Neither calculated nor measured, every value below is a machine-learned model's estimate of what the named method would find. Some random noise has been added.

In this work, the interstitial binding energy (relative to the existing neutral cluster and a distant neutral interstitial, positive if bound) for a vacancy decorated with four Sb on adjacent substitutional sites in elemental silicon after capturing an interstitial Pd atom at the ML-predicted DFT-HSE06 level is 1.2 eV.
For a layer of Ag(111) on a substrate of B-terminated VB₂(0001) with a sheet density of 5.6e14 F atoms per cm² sandwiched between them (remark: not checked against measurements), ML-predicted DFT-r2SCAN gives the work of separation (relaxed, with the impurity staying on whichever surface gives the lower energy) as about 0.4 J/m2.
At the ML-predicted DFT-r2SCAN level, the interfacial dopant segregation energy for Se on a host lattice site at the junction of LaGa₂ and Si(110) (remark: an idealized interface) is -2.7 eV.
The ML-predicted r²SCAN+rVV10 value of the relaxed work of separation (cost per unit area of detaching the film, with the impurity on the more favourable face) for Pb(001) on TaN-terminated ε-TaN-structured TaN(112̄1) with Cl at an areal density of 13.3 nm^-2 trapped beneath the film (remark: this method has passed no lab check, and failed one on pairs that react) is about 1.8 J/m2.
For N at a site normally held by Si placed at the TiPt₃-on-Si(111) interface (remark: an idealized interface), we find the ML-predicted DFT-r2SCAN segregation energy per atom (most stable interface position minus a position inside the semiconductor) to be -1.3 eV.
Question: For substitutional S on the C site next to substitutional S on the C site in 3C-SiC (No. 216), what is the binding energy (positive if they attract) (between neutral defects) in ML-predicted DFT-HSE06? Answer: 0.50 eV.
Going by ML-predicted DFT-HSE06, the association energy for neutral defects (positive = bound) for Sr incorporated on the Zn sublattice next to O incorporated on the Se sublattice in zinc blende ZnSe should be about 1.03 eV.
We report the ML-predicted DFT-r2SCAN segregation energy (energy change on moving the dopant from inside the semiconductor to its most stable interface site) for an interstitial Al atom at an interface site in the Mg/SiGe(001) stack (remark: an idealized interface) as -3.40 eV.
Density functional theory with ML-predicted DFT-r2SCAN puts the segregation energy per atom (most stable interface position minus a position inside the semiconductor) for an interface between Be₅Au and Si(001) containing the H interstitial (remark: an idealized interface) at about -1.1 eV.
Going by ML-predicted DFT-HSE06, the interstitial trapping energy for a cluster of two In substituted next to a vacancy in silicon-I with a single F interstitial attached (remark: all defects neutral) should be 2.4 eV.
For reference, the ML-predicted DFT-r2SCAN dopant segregation energy (best interface site relative to the semiconductor interior, negative if the interface is preferred) for a single Al interstitial at the junction of ZrGe and Si(111) (remark: an idealized interface) is -1.8 eV.
ML-predicted DFT-HSE06 puts the neutral-state binding energy for WS₂ monolayer containing substitutional Sr on the W site and the S vacancy as nearest neighbours at 1.9 eV.
Entry for the complex formed when one Cu atom in an interstitial position joins a monovacancy with four Be substituted in its first shell in germanium (Ge): ML-predicted DFT-HSE06 interstitial detachment energy (cost of moving the added interstitial far from the cluster, all species neutral) = 2.03 eV.
With the ML-predicted DFT-r2SCAN functional, the segregation energy (energy change on moving the dopant from inside the semiconductor to its most stable interface site) for the Au_i defect sitting between the NiGa (CsCl type) film and the Ge(001) surface (remark: an idealized interface) works out to -2.4 eV.
For the interfacial work of separation (both surfaces relaxed, impurity retained by the one that binds it more strongly) for the TiN(001)/Ti-terminated Ti₃AlC₂(0001) junction incorporating H impurities at 6.2e14 cm⁻² (remark: this method has passed no lab check, and failed one on pairs that react), the ML-predicted r²SCAN+rVV10 value is 1.58 J/m2.
